# Properties predicted by machine learning for possibly hypothetical materials

Calculations on the (001) surface plane of Sr2Sn2As3Te [C2] (from the bulk band edges) with ML-r²SCAN+rVV10 yield an IP of 4.14 eV.
Calculations on rock salt-type NaF(110) with a Pb(111) overlayer with ML-r²SCAN+rVV10 (remark: this method failed a lab check) yield a work of separation of 0.34 J/m^2.
With ML-r²SCAN+rVV10, we obtain for a-HfO2-Al2O3-TiO2 (molar ratio 58.8:17.6:23.5) (remark: a learned potential made the glass) an energy of formation from the elements of -3.51 eV atom⁻¹.
With ML-r²SCAN+rVV10, we obtain for C6H15ClN2S [P-1] a hole mass of 11.6 m_e.